# Approximate values from a learned model for real and hypothetical materials (not simulated directly)

compound	theory	remark	density ρ [g/cc]
amorphous Hf84Mo11Al5 oxide	ML-r2SCAN+rVV10	a learned potential made the glass	8.65
glassy Si₂₃.₁Zr₇.₉P₂O₆₇	ML-r2SCAN+rVV10	a learned potential made the glass	2.85